{"compound": "CaY2Te3", "space_group": "P-3m1", "method": "ML-DFT-r2SCAN", "elastic shear modulus [GPa]": 27.3}
{"compound": "Zr₃Si₂C₂", "space_group": "P-3m1", "method": "ML-DFT-r2SCAN", "elastic shear modulus [GPa]": 98}
{"compound": "Ra₂Pd₂O₇", "space_group": "R-3m", "method": "ML-DFT-r2SCAN", "elastic shear modulus [GPa]": 36.2}
{"compound": "La2ScMg6", "space_group": "P6/mmm", "method": "ML-DFT-r2SCAN", "elastic shear modulus [GPa]": 23.9}